Surrogate-model predictions

## CsCl(100) grown on Cu₂CdSnS₄(001)
estimated r2SCAN+rVV10 results
work of separation: 0.38 J/m²

## La-terminated La₂SiO₅(010) covered by Na(110)
estimated r2SCAN+rVV10 results
remark: this method failed a lab check: a work of adhesion's change between two substrates
work of separation: 0.49 J/m²

## Fm-3m Pd(111) on Pnma SrH2(001)
estimated r2SCAN+rVV10 results
remark: this method failed a lab check: work of separation
work of separation: 2.12 J/m²

## I41md TaP(001) on I4/mmm Y2BiO2(103)
estimated r2SCAN+rVV10 results
work of separation: 2.98 J/m²

## monoclinic MoO₂(010) grown on Al₄C₃(0001)
estimated r2SCAN+rVV10 results
remark: this method failed a lab check: work of separation
work of separation: 1.16 J/m²

## ZrMo₂(111) grown on Ta₂Te₃(201̄)
estimated r2SCAN+rVV10 results
work of separation: 1.79 J/m²

## SrRuO₃(010) grown on BaO₂(001)
estimated r2SCAN+rVV10 results
remark: this method failed a lab check: work of separation
work of separation: 1.66 J/m²

## Cr₃C(010) grown on TaB₂(0001)
estimated r2SCAN+rVV10 results
work of separation: 6.13 J/m²

## ScRh₃(100) grown on Li(100)
estimated r2SCAN+rVV10 results
work of separation: 3.03 J/m²

## AgCu₂PS₄(010) grown on FeSi₂(110)
estimated r2SCAN+rVV10 results
work of separation: 1.31 J/m²

## Ti₂N(210) grown on cubic HfO₂(111)
estimated r2SCAN+rVV10 results
remark: this method failed a lab check: work of separation
work of separation: 2.12 J/m²

## YRh₂(100) grown on Lu(101̄0)
estimated r2SCAN+rVV10 results
work of separation: 4.05 J/m²

## I4/mmm ZrH2(112) on P-3m1 Co2AlSi2(0001)
estimated r2SCAN+rVV10 results
work of separation: 2.66 J/m²

## Pd₃Te₂(010) grown on Cu₂ZnSnS₄(100)
estimated r2SCAN+rVV10 results
remark: this method failed a lab check: work of separation
work of separation: 1.47 J/m²

## CuSe₂(001) grown on YZn(100)
estimated r2SCAN+rVV10 results
work of separation: 4.53 J/m²

## YGe₃(001) grown on Na₂S(111)
estimated r2SCAN+rVV10 results
remark: this method failed a lab check: work of separation
work of separation: 0.55 J/m²

## Nb₂AlC(0001) grown on hexagonal GaN(0001)A
estimated r2SCAN+rVV10 results
remark: this method failed a lab check: work of separation
work of separation: 4.6 J/m²

## P-62m TaN(11-20) on P4/mmm TaRu(101)
estimated r2SCAN+rVV10 results
work of separation: 4.04 J/m²

## MnPt(110) grown on Sm(0001)
estimated r2SCAN+rVV10 results
work of separation: 2.99 J/m²

## P63/m Nb3Te4(10-10) on Pn-3m Cu2O(110)
estimated r2SCAN+rVV10 results
remark: this method failed a lab check: work of separation
work of separation: 1.71 J/m²

## I41/amd MoB(001) on Fm-3m TbTe(100)
estimated r2SCAN+rVV10 results
work of separation: 1.92 J/m²

## P-6m2 MoP(0001) on Pnma Ni2Si(101)
estimated r2SCAN+rVV10 results
work of separation: 4.85 J/m²

## Ta(110) grown on PdGe(101)
estimated r2SCAN+rVV10 results
work of separation: 3.99 J/m²

## CaS(100) grown on Sr₃Sn₂O₇(100)
estimated r2SCAN+rVV10 results
work of separation: 1.5 J/m²